Estimates from a network trained on simulations for materials that may not exist (not simulated directly)

[ML-r²SCAN] Al₂Ba [#227]: bulk resistivity at room temperature = 33 μΩ·cm
[ML-r²SCAN] Co₄FeGe [#12]: bulk resistivity at room temperature = 13 μΩ·cm